Output of a DFT surrogate for real and hypothetical materials

ML-r²SCAN gives Mg in Mo at 550 K a ΔG_seg (bulk → GB) of -0.53 eV.